Surrogate-model predictions for known or invented materials (not first-principles results):

ML-r2SCAN meta-GGA gives a neutral Pd vacancy in NaPdS2 (space group C2/m) (Pd-rich) a formation energy E_f of 1.9 eV.
ML-r2SCAN meta-GGA predicts that Rb3AgF4 (space group Pmn21, orthorhombic) has an average electron effective mass of 0.6 m0.
ML-r²SCAN+rVV10 predicts that S0.67Zr0.18W0.15 glass (remark: a learned potential made the glass) has a mass per unit volume of 5.0 g/cm³.
ML-r2SCAN meta-GGA predicts that ScMoN3 (space group Ama2, orthorhombic) has a ΔEf of -1.0 eV atom⁻¹.
ML-r²SCANh gives YNbMo2O8 (space group I41/amd, tetragonal) an optical permittivity ε_opt of 6.0.
ML-r²SCAN+rVV10 with HSE06 band edges predicts that YSi2(101) [I41/amd] on top of BaZnF4(110) [Cmc21], lattice match 3 (remark: this method failed a lab check) has an n-type SBH of 1.8 eV.
ML-r²SCAN+rVV10 predicts that BL Ca2CuO2Br2 (remark: this method failed a lab check) has a work of adhesion (Wad) of 0.27 J/m².
ML-r²SCAN with HSE06's shift gives P0.37Ta0.34Sc0.29O2.21 glass (remark: a learned potential made the glass; this method failed a lab check) a predicted E_Tauc of 5.2 eV.
ML-r²SCAN+rVV10 with HSE06 band edges predicts that BaO(100) [Fm-3m] covered by InP(110) [F-43m] has a VBM of the film relative to the substrate of 1.0 eV.
ML-r2SCAN meta-GGA gives Am3ScO6 (space group R-3) an average electron effective mass of 11 m0.
ML-r²SCAN+rVV10 predicts that hafnium aluminum oxynitride glass (Hf0.76Al0.24O1.02N0.574) (remark: a learned potential made the glass) has a formation energy E_f of -2.9 eV atom⁻¹.
ML-r²SCAN+rVV10 gives C15H14O5 (space group P21, monoclinic) an effective mass (holes) of 10 m0.
ML-HSE06 hybrid DFT gives LaCoO3 (lanthanum cobalt oxide) (space group P4mm, tetragonal) a predicted energy gap of 2.5 eV.
ML-r2SCAN meta-GGA predicts that Sr4Hf3SnS12 (space group P-1, triclinic) has an effective mass (holes) of 1.3 m0.
ML-r²SCAN+U predicts that Mn12NiHgO26 (space group P3m1, trigonal) has an average electron effective mass of 2.4 m0.
ML-r²SCAN+U predicts that Sr2Co2ClF7 (space group Cm, monoclinic) (remark: without LO-TO splitting) has a top zone-centre optical mode of 495 cm^-1.
an ML model of the study of adsorption in HSE06 (starting from r²SCAN's structures) predicts that the (010) surface of Mg3SbP (space group P21212) has a HSE06 adsorption energy of CO of -0.3 eV.
ML-r2SCAN meta-GGA predicts that Ba6La2Al4O15 (space group P2/c, monoclinic) has a predicted energy gap of 4.6 eV.
ML-HSE06 hybrid DFT gives Ta0.35Al0.34La0.18Si0.13O1.92 glass (remark: a learned potential made the glass) a predicted band gap (tail states included) of 5.2 eV.
ML-HSE06 hybrid DFT predicts that the (001) surface of KDyS2 (space group C2/c) (from the bulk band edges) (remark: 4f levels left out) has an ionization energy of 4.8 eV.
ML-r²SCAN+rVV10 with HSE06 band edges gives Pt(001) on YF3(001) (β-YF3 structure) an n-type SBH of 5.4 eV.
ML-r2SCAN meta-GGA gives LaNi2Rh3 (space group P6/mmm, hexagonal) a ΔEf of -0.4 eV atom⁻¹.
ML-r2SCAN meta-GGA gives AuPtSi (space group P213, cubic) an average linear thermal expansion coefficient at 300 K of 11 ×10⁻⁶ K⁻¹.
ML-r²SCAN+rVV10 with HSE06 band edges gives Ta2N(0001) [P-31m] on top of BaTiO3(110) [P4mm] (remark: this method failed a lab check) an n-type SBH of 0.0 eV.
ML-r²SCAN+rVV10 predicts that Sr2NI(10-14) [R-3m] grown on MgTi2O5(001) [Cmcm] (remark: this method failed a lab check) has an ideal work of separation (W_sep) of 1.1 J/m².
ML-r²SCAN+rVV10 predicts that the (110) surface of SmV4Sn6 (space group I-42m) has a work function of 4.2 eV.
ML-r²SCAN+rVV10 gives the (110) surface of MgZn2MnS4 (space group I-42m) a surface energy γ of 0.7 J/m².
ML-r²SCAN+rVV10 predicts that InAl2N3 (space group Cm) has a shear elastic modulus of 97 GPa.
ML-r²SCAN+U gives LuAlZnIr2PtO12 (space group Cmmm, orthorhombic) a predicted energy gap of 0.1 eV.
ML-r2SCAN meta-GGA gives La2HgO4 (space group Pnma, orthorhombic) (remark: without LO-TO splitting) a top zone-centre optical mode of 648 cm^-1.
ML-r²SCAN and r²SCAN+rVV10 gives PdSeS3 (space group C2/m, monoclinic) a static relative permittivity of 10.
ML-RPBE predicts that MnCo6In5(110) (space group Cmmm, orthorhombic) has an E_ads(N) from RPBE of -0.5 eV.